Machine-learning estimates for real and hypothetical materials.

ML-r²SCAN with HSE06 band edges run on trigonal Y2O2S (P-3m1, trigonal), Br atom occupying a S lattice site (Br(S)) (remark: further charges may be stable) finished: transition level above valence band (+1/0) = 3.90 eV
ML-HSE06 run on Tb2PdZrO6 (C2), O vacancy (remark: further charges may be stable; 4f levels left out) finished: transition level above valence band (+1/0) = 1.70 eV
ML-HSE06 run on tetragonal AuP2 (P4_32_12, tetragonal), P vacancy (V(P)) (remark: further charges may be stable) finished: transition level above valence band (+1/0) = 0.43 eV
ML-DD-RSH-CAM run on hexagonal YF3 (P6_3/m, hexagonal), S atom occupying a F lattice site (S(F)) (remark: further charges may be stable) finished: transition level above valence band (+1/0) = 5.72 eV
ML-r²SCAN with HSE06 band edges run on palmierite-type V2Ba3O8, W atom occupying a vanadium lattice site (W(V)) (remark: further charges may be stable) finished: transition level above valence band (+1/0) = 4.48 eV
ML-r²SCAN with HSE06 band edges run on cubic ZrSrO3 (Pm-3m, cubic), F atom occupying an O lattice site (F(O)) (remark: further charges may be stable) finished: transition level above valence band (+1/0) = 4.93 eV
ML-DD-RSH-CAM run on monoclinic In2Cs2As3 (C2/m, monoclinic), As vacancy (V(As)) (remark: further charges may be stable) finished: transition level above valence band (+1/0) = 0.77 eV
ML-r²SCAN with HSE06 band edges run on orthorhombic ordered MgSe0.8S0.2 (Immm, orthorhombic), Br atom occupying a Se lattice site (Br(Se)) (remark: further charges may be stable) finished: transition level above valence band (+1/0) = 2.71 eV